Crystal & Symmetry & Case & Theory & Ionization energy [eV] \\
\hline
Ce$_2$HfN$_6$Sr$_3$ & C2/m, #12 & (010) face & ML-r2SCAN & 2.62 \\
CGd$_2$Ge$_4$N$_6$ & P2$_1$/c, #14 & (010) face & ML-r2SCAN & 3.98 \\
AcAgBaS$_3$ & Cmcm, #63 & (001) face & ML-r²SCAN+rVV10 & 4.76 \\
Na12Mg2Mo3O17 & P-1 & (-115) surface & ML-r²SCAN+rVV10 & 4.21 \\
Na$_2$NiO$_6$Te & R$\bar{3}$, #148 & (10$\bar{1}$1) face & ML-r2SCAN & 5.41 \\
HfN$_4$Sr$_4$ & P$\bar{1}$, #2 & (20$\bar{1}$) face & ML-r2SCAN & 1.92 \\
Br$_3$Li$_6$N & Fm$\bar{3}$m, #225 & (111) face & ML-r2SCAN & 4.46 \\
GeLaNS$_2$ & Pna2$_1$, #33 & (100) face & ML-r2SCAN & 5.56 \\
Cs$_2$Mg$_3$Sn$_2$ & I2$_1$3, #199 & (100) face & ML-r2SCAN & 2.20 \\
AsCdInS & R3m, #160 & (11$\bar{2}$0) face & ML-r²SCAN+rVV10 & 5.47 \\
As$_2$Te$_3$ & R$\bar{3}$m, #166 & (10$\bar{1}$1) face & ML-r²SCAN+rVV10 & 5.02 \\
As$_2$O$_8$Pt$_3$ & P$\bar{3}$m1, #164 & (0001) face & ML-r²SCAN+rVV10 & 5.95 \\
HfO$_{12}$Sr$_4$W$_2$ & R$\bar{3}$, #148 & (40$\bar{4}$1) face & ML-r2SCAN & 6.04 \\
Ag2CdSiSe4 & Pc & (010) surface & ML-r²SCAN+rVV10 & 5.82 \\
Ca$_2$LaMoNO$_5$ & Cmc2$_1$, #36 & (110) face & ML-r2SCAN & 5.48 \\
KScSe$_2$ & R$\bar{3}$m, #166 & (10$\bar{1}$4) face & ML-r2SCAN & 4.82 \\
ordered BeSe$_{0.8}$S$_{0.2}$ & P2$_1$/c, #14 & (010) face & ML-r2SCAN & 6.24 \\
As$_4$BeGa$_2$Li$_2$Mg & P$\bar{4}$m2, #115 & (001) face & ML-r²SCAN+rVV10 & 3.89 \\
BaLa$_4$O$_{13}$Zr$_3$ & P$\bar{3}$, #147 & (10$\bar{1}$0) face & ML-r2SCAN & 5.26 \\
ScNbIr2Sb2 & Pmn21 & (120) surface & ML-r2SCAN & 4.06 \\
YV3O9 & C2221 & (100) surface & ML-r2SCAN & 8.38 \\
Ga$_4$In$_2$S$_{15}$Sr$_6$ & P6$_3$/m, #176 & (11$\bar{2}$0) face & ML-r²SCAN+rVV10 & 4.82 \\
I$_6$PbPt & R$\bar{3}$, #148 & (11$\bar{2}$0) face & ML-r²SCAN+rVV10 & 6.13 \\
ZrOSe & P4/nmm & (001) surface & ML-r²SCAN+rVV10 & 6.48 \\